Learned estimates of DFT results for known or invented materials.

formula; symmetry; case; method; frequency below which phonons contribute 50% of κL [cm^-1]
ScNaPo₂; R3̄m, #166; at 300 kelvin; ML-r²SCAN; 41.7
Ga₂SiS₄F₂; Pnma, #62; at 300 kelvin; ML-r²SCAN; 42.4